A fitted model's guesses for known or invented materials:

[ML-r2SCAN+rVV10] Cu2Tl2ThCsBr9 (P21/c): predicted change in the smallest direct energy gap per unit volumetric strain = 0.02 eV
[ML-r2SCAN] ZrScY2O5N (P-6m2): predicted change in the smallest direct energy gap per unit volumetric strain = -1.17 eV
[ML-r2SCAN] Hf4O5N2 (P1): predicted change in the smallest direct energy gap per unit volumetric strain = -0.08 eV
[ML-r2SCAN+U] Fe2CoGeO6 (P2/c): predicted change in the smallest direct energy gap per unit volumetric strain = 1.70 eV
[ML-r2SCAN+rVV10] W4V2CaS12 (P21/m): predicted change in the smallest direct energy gap per unit volumetric strain = 0.25 eV
[ML-r2SCAN] Zn2PF (I-42d): predicted change in the smallest direct energy gap per unit volumetric strain = -2.49 eV
[ML-r2SCAN] CuAc2B4O10 (P21/c): predicted change in the smallest direct energy gap per unit volumetric strain = 0.94 eV
[ML-r2SCAN+U] K2NiF4 (potassium tetrafluoronickelate) (P21): predicted change in the smallest direct energy gap per unit volumetric strain = -0.21 eV
[ML-r2SCAN+U] InCo4O8 (Cm): predicted change in the smallest direct energy gap per unit volumetric strain = 1.58 eV
[ML-r2SCAN] huntite-type holmium aluminium borate (remark: 4f levels left out): predicted change in the smallest direct energy gap per unit volumetric strain = -2.49 eV
[ML-r2SCAN] IrInYO6 (P-31c): predicted change in the smallest direct energy gap per unit volumetric strain = 0.92 eV
[ML-r2SCAN] Al6Si5 (R-3c): predicted change in the smallest direct energy gap per unit volumetric strain = 0.25 eV
[ML-r2SCAN+U] NaYCoMoO6 (P21): predicted change in the smallest direct energy gap per unit volumetric strain = 2.68 eV
[ML-r2SCAN] ZnSr2TeS5 (Cmc21): predicted change in the smallest direct energy gap per unit volumetric strain = 0.18 eV
[ML-r2SCAN+rVV10] SbP2O6Cl2 (P-3): predicted change in the smallest direct energy gap per unit volumetric strain = -0.15 eV
[ML-r2SCAN+rVV10] Nb6ErInBr18 (P-31c) (remark: 4f levels left out): predicted change in the smallest direct energy gap per unit volumetric strain = 0.51 eV